amorphous Zr77Si15Se8 oxide was studied in ML-r²SCAN+rVV10 (remark: a learned potential made the glass), where its mean cation coordination number equals 5.93.

Within ML-r²SCAN+rVV10, amorphous Ni66In24Al10 oxide (remark: a learned potential made the glass) is found to have a mean cation coordination number of 4.90.

a-Si–Mg–O–N (32.5 at.% Si, 4.4 at.% Mg, 50.5 at.% O and 12.6 at.% N) was studied in ML-r²SCAN+rVV10 (remark: a learned potential made the glass), where its mean cation coordination number equals 4.05.

Within ML-r²SCAN+rVV10, a-Si–Ba–O (27.5 at.% Si, 8.7 at.% Ba and 63.8 at.% O) (remark: a learned potential made the glass) is found to have a mean cation coordination number of 4.80.

Within ML-r²SCAN+rVV10, a-Ga–In–W–O (22.4 at.% Ga, 10.4 at.% In, 4.5 at.% W and 62.7 at.% O) (remark: a learned potential made the glass) is found to have a mean cation coordination number of 4.95.

Within ML-r²SCAN+rVV10, amorphous Al62La26Ba12 oxide (remark: a learned potential made the glass) is found to have a mean cation coordination number of 5.28.

amorphous Zr34Si34Hf32 oxide was studied in ML-r²SCAN+rVV10 (remark: a learned potential made the glass), where its mean cation coordination number equals 5.47.

Within ML-r²SCAN+rVV10, amorphous Si75La15B10 oxide (remark: a learned potential made the glass) is found to have a mean cation coordination number of 4.25.

Within ML-r²SCAN+rVV10, a-Si–Al–Ti–B–O (24.5 at.% Si, 5.2 at.% Al, 2.8 at.% Ti, 2.1 at.% B and 65.5 at.% O) (remark: a learned potential made the glass) is found to have a mean cation coordination number of 3.99.

Within ML-r²SCAN+rVV10, a-Y–Si–O–N (23.6 at.% Y, 17.8 at.% Si, 34 at.% O and 24.6 at.% N) (remark: a learned potential made the glass) is found to have a mean cation coordination number of 5.29.

a-Hf–Ti–Y–O (19.9 at.% Hf, 8.2 at.% Ti, 6.2 at.% Y and 65.6 at.% O) was studied in ML-r²SCAN+rVV10 (remark: a learned potential made the glass), where its mean cation coordination number equals 6.32.

Within ML-r²SCAN+rVV10, amorphous Si67Zn15Zr11Al7 oxide (remark: a learned potential made the glass) is found to have a mean cation coordination number of 4.17.

Within ML-r²SCAN+rVV10, a-Si–Hf–Mg–O (18.7 at.% Si, 12.1 at.% Hf, 3.8 at.% Mg and 65.4 at.% O) (remark: a learned potential made the glass) is found to have a mean cation coordination number of 4.79.

amorphous Mo87Cu13 oxide was studied in ML-r²SCAN+rVV10 (remark: a learned potential made the glass), where its mean cation coordination number equals 5.07.

Within ML-r²SCAN+rVV10, a-Al–Sr–O (30.1 at.% Al, 12.3 at.% Sr and 57.5 at.% O) (remark: a learned potential made the glass) is found to have a mean cation coordination number of 4.95.

amorphous In69Zn24Sn7 oxide was studied in ML-r²SCAN+rVV10 (remark: a learned potential made the glass), where its mean cation coordination number equals 5.32.